ML-r²SCAN gives crystalline WAlC₂ on top of a-Al₂O₃, with 4.5 O/nm² at the interface (remark: a learned potential made the glass; this method failed a lab check) an EWF of 4.10 eV.

ML-r²SCAN predicts that the ScGa₂ (1 3 1) surface (Cmmm) has a work function of 4.09 eV.

ML-r2SCAN+U predicts that a neutral O monovacancy in SrCr(PO₄)₂ (P-1) (oxygen-rich environment) has an E_form of 1.55 eV.

ML-HSE gives glassy Te₀.₇₈Si₀.₁₃Ga₀.₀₉ (remark: a learned potential made the glass) a predicted bandgap energy with band tails omitted of 1.39 eV.

ML-r²SCAN gives KRbBaSrP₂O₈ (Pnma) an ε∞ (r2SCAN) of 2.73.

ML-r²SCAN predicts that a dilute Hf solute in W (Im-3m) has an enthalpy of solution from the pure element of -0.17 eV.

ML-r2SCAN+rVV10 with HSE06 band edges gives a Ta monovacancy in Ag₃TaTe₄ (P-43m) (remark: further charges may be stable) a transition level ε(0/1−) measured from the VBM of 0.71 eV.

ML-HSE06 with spin–orbit coupling gives the interface of GaAs₁₋ₓPₓ (x = 0.875) with In₀.₄₃₇₅Al₀.₅₆₂₅As₀.₃₇₅P₀.₆₂₅, pseudomorphic on GaAs(110) (remark: this method failed a lab check) a VBO (GaAs₀.₁₂₅P₀.₈₇₅ − In₀.₄₃₇₅Al₀.₅₆₂₅As₀.₃₇₅P₀.₆₂₅) of 0.21 eV.

ML-r2SCAN+U predicts that LuCuO3 (C2/m) has a predicted electronic band gap of 0.47 eV.

ML-r²SCAN gives a neutral Ag monovacancy in AgPuF₆ (R-3) (silver-rich environment) an E_form of 1.90 eV.

ML-HSE06 with spin–orbit coupling predicts that In0.5Ga0.5P/Zn0.5625Mg0.4375S on ZnS(001) (remark: this method failed a lab check) has a CBO (Zn₀.₅₆₂₅Mg₀.₄₃₇₅S − In₀.₅Ga₀.₅P) of 0.28 eV.

an ML model of a dielectric-dependent hybrid with spin–orbit coupling predicts that the interface of β-Al₀.₅In₀.₂₅Ga₁.₂₅O₃ with β-(AlₓGa₁₋ₓ)₂O₃ (x = 0.375), pseudomorphic on β-In₂O₃(010) (remark: this method failed a lab check) has a CBO (β-Al₀.₇₅Ga₁.₂₅O₃ − β-Al₀.₅In₀.₂₅Ga₁.₂₅O₃) of 0.36 eV.

ML-r2SCAN+rVV10 predicts that C₁₁H₁₂N₂O₉ (P-1) has a mh* of 10.2 m_0.

ML-r²SCAN predicts that LaFeN₂ (I-42d) has a G of 44.8 GPa.

ML-r²SCAN predicts that the LaTi₄N₆ (1 3 0) surface (Cmcm) has a H adsorption energy (r2SCAN) of -0.54 eV.

ML-r2SCAN+U predicts that GaCl₃ (gallium trichloride) (R-3c) (remark: without LO-TO splitting) has a top zone-centre optical mode of 337 cm⁻¹.